Surrogate-model predictions

According to surrogate hybrid DFT (HSE06), W migration by the interstitial mechanism in LiTaO3 in R3c (rhombohedral, charge 0) has a migration barrier of 1.83 eV.
According to ML-hybrid DFT (HSE06), a defect pair of an interstitial nickel atom and a substitutional vanadium atom in diamond cubic Si has a binding energy (positive if they attract) (vanadium_Si(0) + Ni_i(0) → vanadium_Si–Ni_i(0)) of 0.3 eV.
According to surrogate hybrid DFT (HSE06), a defect pair of a carbon monovacancy and antisite silicon on the carbon sublattice in 4H-SiC in P63mc, no. 186 (remark: shallow levels aren't counted) has a transition level above valence band (+1/0) of 1.52 eV.
According to ML-estimated hybrid DFT (HSE06), a defect pair of an interstitial hydrogen atom and tin substituting for aluminum in alpha-Al2O3 in R-3c, no. 167 has a binding energy (positive if they attract) (Fermi level at mid-gap) of -0.33 eV.
According to ML-hybrid DFT (HSE06), a defect pair of molybdenum substituting for hafnium and calcium substituting for hafnium in monoclinic HfO2 has a binding energy (positive if they attract) (Ca_Hf(-2) + Mo_Hf(0) → Ca_Hf–Mo_Hf(-2)) of 0.14 eV.
At the ML-estimated hybrid DFT (HSE06) level, a defect pair of gallium substituting for zinc and carbon substituting for zinc in wurtzite ZnO shows a binding energy (positive if they attract) (C_Zn(+2) + Ga_Zn(+1) → C_Zn–Ga_Zn(+3)) of -0.65 eV.
At the ML-hybrid DFT (HSE06) level, a defect pair of a scandium monovacancy and lithium substituting for scandium in cubic Sc2O3 shows a binding energy (positive if they attract) (Fermi level at mid-gap) of -1.29 eV.
At the ML-estimated hybrid DFT (HSE06) level, a defect pair of sulfur substituting for oxygen and barium substituting for silicon in alpha-quartz SiO2 in P3221, no. 154 shows a binding energy (positive if they attract) (Ba_Si(0) + S_O(0) → Ba_Si–S_O(0)) of 3.59 eV.
At the surrogate hybrid DFT (HSE06) level, Sn on Zr's site next to interstitial C in monoclinic ZrO2 in P21/c shows a binding energy (positive if they attract) (Fermi level at the conduction band's bottom) of -0.3 eV.
At the surrogate DFT (r2SCAN) level, the zirconium–vacancy pair moving on the boron sublattice in zinc-blende BAs (charge state -4) shows a migration barrier of 3.73 eV.
According to surrogate DFT (r2SCAN), migration of the tellurium interstitial in β-Ga2O3 (charge state +2) has a migration barrier of 0.68 eV.
According to ML-estimated hybrid DFT (HSE06), Hf on Ce's site next to a vacancy of Ce in ceria (CeO2) in Fm-3m (remark: shallow levels aren't counted) has a transition level above valence band (-1/-2) of 1.4 eV.
At the ML-predicted hybrid DFT (HSE06) level, a defect pair of an interstitial hydrogen atom and hafnium substituting for silicon in orthorhombic Si2N2O in Cmc21, no. 36 shows a binding energy (positive if they attract) (Hf_Si(0) + H_i(+1) → Hf_Si–H_i(+1)) of 0.48 eV.
At the surrogate hybrid DFT (HSE06) level, a defect pair of an interstitial nitrogen atom and lanthanum substituting for hafnium in zircon-type HfSiO4 shows a binding energy (positive if they attract) (La_Hf(-1) + N_i(+1) → La_Hf–N_i(0)) of 0.84 eV.
According to ML-predicted hybrid DFT (HSE06), Sc on Sn's site next to Ta on Sn's site in rutile SnO2 in P42/mnm has a binding energy (positive if they attract) (Sc_Sn(-1) + Ta_Sn(+1) → Sc_Sn–Ta_Sn(0)) of 0.74 eV.
At the ML-estimated hybrid DFT (HSE06) level, a defect pair of an interstitial iron atom and scandium substituting for zinc in zinc-blende ZnS in F-43m, no. 216 shows a binding energy (positive if they attract) (Fermi level at the conduction band's bottom) of 0.54 eV.